Surrogate-model predictions (not first-principles results):

compound  symmetry  theory  formation energy [eV per atom]
LaCo₂GaO₅  P2₁, monoclinic  ML-hybrid DFT (HSE06)  -2.11
LaRuSi₂  Cmcm, orthorhombic  ML-DFT (r2SCAN)  -0.82
La₇PuSb₃O₃  Imma, orthorhombic  ML-DFT (r2SCAN)  -2.00
potassium cyanate  R3m, rhombohedral  ML-DFT (r2SCAN)  -1.06